| compound | symmetry | functional | bulk modulus (K) [GPa] |
|---|---|---|---|
| Ta2Ti8Al2PdAu2 | P-42m | ML-r2SCAN | 148 |
| Al1 Ga2 Pd2 | No. 164 | ML-r2SCAN | 131 |
| Cu25 Pd3 Rh2 Si10 | No. 26 | ML-r2SCAN | 167 |
| Ag2 Sn1 Sr1 | No. 225 | ML-r2SCAN | 54 |
| Ba2SrIn | P4/mmm | ML-r2SCAN | 15 |
| Ni1 Sn1 Y2 | No. 25 | ML-r2SCAN | 70 |
| Ir4Zn2B3 | Amm2 | ML-r2SCAN | 239 |
| Ga1 Mg2 Zn3 | No. 47 | ML-r2SCAN | 63 |
| KMg3(HPO4)2(PO4) | C2/c | ML-r2SCAN | 86 |
| Cr6 Mn6 Pd1 | No. 191 | ML-r2SCAN | 89 |
| Pd1 Pt1 Ru1 | No. 63 | ML-r2SCAN | 262 |
| YTiNb3Zn3Fe3C | Pm | ML-r2SCAN | 131 |
| Ga4 Mo1 Ni2 | No. 71 | ML-r2SCAN | 160 |
| C1 P3 V8 | No. 69 | ML-r2SCAN | 230 |
| Sr12Co6B6Te3C2 | Cmcm | ML-r2SCAN | 45 |
| Ge1 Hf1 Y5 | No. 115 | ML-r2SCAN | 54 |
| Al6 C1 Sn1 | No. 38 | ML-r2SCAN | 84 |
| FeTiRePd | P4mm | ML-r2SCAN | 205 |
| Al4 Pd5 Zn1 | No. 123 | ML-r2SCAN | 165 |
| La2 O6 W1 | No. 136 | ML-r2SCAN | 143 |
| Ni9 Si1 Sn2 | No. 189 | ML-r2SCAN | 194 |
| Al2 Sn15 Y5 Zn7 | No. 1 | ML-r2SCAN | 61 |
| Cr1 Mn1 O6 Sb1 Sr1 | No. 7 | ML-r2SCAN+U | 161 |
| Ag1 Cu2 Ir1 | No. 65 | ML-r2SCAN | 182 |